Surrogate-model predictions

Compound & Space group & Case & Theory & Remark & Result \\
\hline
Al2O3 & R-3c & Si migration by the interstitial mechanism, corundum, charge +2 & ML-r²SCAN & - & migration barrier 2.64 eV \\
monoclinic zirconia & P21/c & Fe(i) diffusion, charge state +1 & ML-r²SCAN & - & migration barrier 2.77 eV \\
ferroelectric orthorhombic hafnium oxide & - & pair made of Lu incorporated on the Hf sublattice and Sc incorporated on the Hf sublattice (Lu(Hf)–Sc(Hf)) & ML-HSE & shallow levels aren't counted & transition level above valence band (0/-2) 1.13 eV \\
cadmium telluride & - & pair made of Ag incorporated on the Cd sublattice and a vacant Cd site (Ag(Cd)–Va(Cd)) & ML-predicted HSE & - & binding energy (positive if they attract) (between neutral defects) 0.37 eV \\
diamond (carbon) & - & pair made of substitutional Mg and a vanadium interstitial & surrogate HSE & shallow levels aren't counted & transition level above valence band (+2/+1) 0.96 eV \\
rutile SnO2 & P42/mnm & As on O's site next to Mn on Sn's site & estimated HSE & shallow levels aren't counted & transition level above valence band (0/-1) 2.59 eV \\
beta-silicon nitride & - & pair made of S incorporated on the N sublattice and a vacant N site (S(N)–Va(N)) & estimated HSE & - & binding energy (positive if they attract) (S_N(0) + v_N(-1) → S_N–v_N(-1)) 2.03 eV \\
HfZrO4 & Pc & interstitial F next to interstitial Li, an ordered alloy & estimated HSE & shallow levels aren't counted & transition level above valence band (+1/0) 1.01 eV \\
bixbyite indium oxide & - & pair made of S incorporated on the O sublattice and Sr incorporated on the In sublattice (S(O)–Sr(In)) & surrogate HSE & - & binding energy (positive if they attract) (S_O(+4) + Sr_In(-1) → S_O–Sr_In(+3)) 2.14 eV \\
gallium arsenide & - & pair made of C incorporated on the Ga sublattice and a H interstitial (C(Ga)–H(i)) & ML-estimated HSE & - & binding energy (positive if they attract) (between neutral defects) 2.87 eV \\
zinc-blende ZnS & F-43m & Ga on Zn's site next to Na on Zn's site & surrogate HSE & - & binding energy (positive if they attract) (Ga_Zn(+1) + Na_Zn(-1) → Ga_Zn–Na_Zn(0)) 0.54 eV \\
4H-silicon carbide & - & pair made of Bi incorporated on the C sublattice and Ti incorporated on the Si sublattice (Bi(C)–Ti(Si)) & estimated HSE & shallow levels aren't counted & transition level below conduction band (+1/0) 0.77 eV \\
α-quartz GeO2 & P3121 & vacancy of Ge next to interstitial Li & surrogate HSE & - & binding energy (positive if they attract) (Fermi level at the conduction band's bottom) 4.17 eV \\
2H-tungsten diselenide & P63/mmc & pair made of Ni incorporated on the W sublattice and a Fe interstitial (Ni(W)–Fe(i)) & ML-HSE & shallow levels aren't counted & transition level above valence band (0/-1) 1.29 eV \\
cubic yttrium oxide & - & pair made of Be incorporated on the Y sublattice and a Mn interstitial (Be(Y)–Mn(i)) & ML-HSE & shallow levels aren't counted & transition level above valence band (-2/-3) 5.64 eV \\
α-quartz silica & P3221 & Ga(i) diffusion, charge state +1 & ML-estimated r²SCAN & - & migration barrier 0.28 eV \\
anatase titanium dioxide & I41/amd & pair made of Nb incorporated on the Ti sublattice and a Ni interstitial (Nb(Ti)–Ni(i)) & estimated HSE & - & binding energy (positive if they attract) (Fermi level at the conduction band's bottom) 0.03 eV \\
gallium nitride & - & pair made of F incorporated on the N sublattice and S incorporated on the N sublattice (F(N)–S(N)) & ML-predicted HSE & - & binding energy (positive if they attract) (F_N(+2) + S_N(+1) → F_N–S_N(+3)) -0.79 eV \\
zinc-blende boron nitride & F-43m & La(i) diffusion, charge state +3 & ML-predicted r²SCAN & - & migration barrier 3.05 eV \\
monoclinic gallium oxide & - & pair made of Fe incorporated on the Ga sublattice and Sc incorporated on the Ga sublattice (Fe(Ga)–Sc(Ga)) & ML-predicted HSE & shallow levels aren't counted & transition level above valence band (+1/0) 0.72 eV \\
rhombohedral lanthanum aluminate & R-3c & pair made of B incorporated on the Al sublattice and Mg incorporated on the Al sublattice (B(Al)–Mg(Al)) & ML-predicted HSE & - & binding energy (positive if they attract) (B_Al(0) + Mg_Al(-1) → B_Al–Mg_Al(-1)) 0.19 eV \\
zinc-blende Si0.5Ge0.5 & - & pair made of O incorporated on the Ge sublattice and S incorporated on the Si sublattice (O(Ge)–S(Si)), an ordered alloy & surrogate HSE & shallow levels aren't counted & transition level above valence band (+1/0) 0.48 eV \\
hexagonal lanthanum oxide & P-3m1 & Cl(i) diffusion, charge state +1 & estimated r²SCAN & - & migration barrier 1.21 eV \\
zinc oxide & - & pair made of Be incorporated on the Zn sublattice and a vacant Zn site (Be(Zn)–Va(Zn)) & estimated HSE & - & binding energy (positive if they attract) (Be_Zn(0) + v_Zn(0) → Be_Zn–v_Zn(0)) 0.49 eV \\
magnesium oxide & - & pair made of Ca incorporated on the Mg sublattice and a vacant Mg site (Ca(Mg)–Va(Mg)) & ML-estimated HSE & shallow levels aren't counted & transition level above valence band (+2/+1) 0 eV \\
wurtzite AlN & P63mc & Li on Al's site next to interstitial Fe & ML-estimated HSE & - & binding energy (positive if they attract) (Fermi level at the valence band's top) 1.95 eV \\
indium phosphide & - & P-vacancy-assisted migration of P-site Cl, charge state +1 & ML-estimated HSE & - & migration barrier 2.26 eV \\
2H-MoS2 & P63/mmc & Al on Mo's site next to Al on Mo's site & ML-HSE & - & binding energy (positive if they attract) (between neutral defects) 0.24 eV \\
orthorhombic yttrium fluoride & Pnma & Pd(i) diffusion, charge state 0 & estimated r²SCAN & - & migration barrier 0.8 eV \\
zinc-blende GaSb & F-43m & Ba on Ga's site next to interstitial Be & estimated HSE & shallow levels aren't counted & transition level above valence band (+1/-1) 0.68 eV \\
zinc-blende boron arsenide & - & pair made of a C interstitial and a Na interstitial (C(i)–Na(i)) & surrogate HSE & shallow levels aren't counted & transition level above valence band (+1/-1) 1.78 eV \\
zinc selenide & - & pair made of Al incorporated on the Zn sublattice and a Mn interstitial (Al(Zn)–Mn(i)) & surrogate HSE & - & binding energy (positive if they attract) (Al_Zn(+1) + Mn_i(-1) → Al_Zn–Mn_i(0)) 0.63 eV \\